{"formula": "film of La2Sn5 on Si(001)", "xc": "ML-r²SCAN with HSE06 band edges", "remark": "this method failed a lab check", "electron barrier [eV]": 0.3}
{"formula": "film of Zr2Ni on Ge(111)", "xc": "ML-r²SCAN with HSE06 band edges", "remark": "this method failed a lab check", "electron barrier [eV]": 0.5}
{"formula": "CuZn on GaSb(001)", "xc": "ML-r²SCAN with HSE06 band edges", "remark": "this method failed a lab check", "electron barrier [eV]": 0.4}
{"formula": "film of Rh3Te2 on AlAs(110)", "xc": "ML-r²SCAN with HSE06 band edges", "remark": "this method failed a lab check", "electron barrier [eV]": 1.0}